1. HfMo3 (I4/mmm): ML-DFT (r2SCAN) Debye temperature Θ$_D$ based on the mean phonon frequency ⟨ω⟩ 327 K
2. AlCrTe (F$\bar{4}$3m, cubic): ML-DFT (r2SCAN) Debye temperature Θ$_D$ based on the mean phonon frequency ⟨ω⟩ 337 K
3. BHf$_6$MoN$_2$Rh$_4$ (R3m, rhombohedral): ML-DFT (r2SCAN) Debye temperature Θ$_D$ based on the mean phonon frequency ⟨ω⟩ 408 K
4. Sr2FeCoO6 (R-3): ML-r2SCAN+U Debye temperature Θ$_D$ based on the mean phonon frequency ⟨ω⟩ 563 K
5. CoMgO$_4$Sn (Imma, orthorhombic): ML-r2SCAN+U Debye temperature Θ$_D$ based on the mean phonon frequency ⟨ω⟩ 702 K
6. Rb4CaPBr7F6 (R-3c): ML-r2SCAN+rVV10 Debye temperature Θ$_D$ based on the mean phonon frequency ⟨ω⟩ 344 K
7. Na2AlBiTe2Se2 (P-1): ML-r2SCAN+rVV10 Debye temperature Θ$_D$ based on the mean phonon frequency ⟨ω⟩ 250 K
8. H$_2$O$_4$PY (Pna2$_1$, orthorhombic): ML-DFT (r2SCAN) Debye temperature Θ$_D$ based on the mean phonon frequency ⟨ω⟩ 1383 K
9. As$_4$Ca$_2$Ga$_3$KO$_{14}$ (P1, triclinic): ML-DFT (r2SCAN) Debye temperature Θ$_D$ based on the mean phonon frequency ⟨ω⟩ 676 K
10. NiO$_{13}$Ta$_2$TiZr$_3$ (P2$_1$2$_1$2$_1$, orthorhombic): ML-DFT (r2SCAN) Debye temperature Θ$_D$ based on the mean phonon frequency ⟨ω⟩ 696 K
11. MoO$_6$RhSc (P$\bar{3}$1c, trigonal): ML-r2SCAN+U Debye temperature Θ$_D$ based on the mean phonon frequency ⟨ω⟩ 734 K
12. Ag$_3$S$_3$Sc (R$\bar{3}$, rhombohedral): ML-DFT (r2SCAN) Debye temperature Θ$_D$ based on the mean phonon frequency ⟨ω⟩ 284 K
13. BaGa2Cl6F10 (P1): ML-DFT (r2SCAN) Debye temperature Θ$_D$ based on the mean phonon frequency ⟨ω⟩ 470 K
14. Rb4NaSnWO3F9 (R3m): ML-DFT (r2SCAN) Debye temperature Θ$_D$ based on the mean phonon frequency ⟨ω⟩ 482 K
15. Ca$_2$Nb$_2$O$_7$ (Imma, orthorhombic): ML-DFT (r2SCAN) Debye temperature Θ$_D$ based on the mean phonon frequency ⟨ω⟩ 657 K
16. Nb$_2$SnTi (Fm$\bar{3}$m, cubic): ML-DFT (r2SCAN) Debye temperature Θ$_D$ based on the mean phonon frequency ⟨ω⟩ 315 K